Every entry in this file is a machine-learned estimate of what the listed functional would return, not a calculated or measured result. Some random noise has been added.

If ML-HSE06 is used for a nearest-neighbor Cl_i–Zn_i pair in aluminum arsenide, the resulting pair binding energy (neutral defects, > 0 is attractive) is 1.11 eV.
The ML-HSE06 value of the binding energy Eb (neutral defects, positive if bound) for the N(O)–N(O) center in α-tin monoxide (No. 129) is about 0.19 eV.
ML-r2SCAN predicts the segregation energy per atom (most stable interface position minus a position inside the semiconductor) for the Er3Si5/Ge(110) interface with a substitutional S atom (remark: an idealized interface) to be -4.1 eV.
Using ML-HSE06, we find that the interstitial detachment energy (cost of moving the added interstitial far from the cluster, all species neutral) for germanium containing an extra N atom between lattice sites attached to the vacancy-centred Zn4V cluster is 3.3 eV.
